Within ML-r2SCAN+rVV10, cubic NbIr₃(111) with a hexagonal Pt₂Ge(112̄1) overlayer is found to have a contact potential of -0.11 eV.
Within ML-r2SCAN, Cs2La2PaSe6 [C2/m] is found to have a strongest infrared line's intensity of 609 km/mol.
Within ML-r2SCAN + spin-orbit coupling, Mg₇Zn₁₆BeS₂₄ [Pm, #6] is found to have a r2SCAN gap with the coupling of 3.18 eV.
BaNiRh2 [R3m] was studied in ML-r2SCAN, where its elastic constant (C12) equals 85 GPa.